Machine-learning estimates, not calculations

When tetragonal MoSi2(001) on orthorhombic Ga(111) is calculated with ML-predicted r²SCAN+rVV10, the work of separation is 2.01 J/m².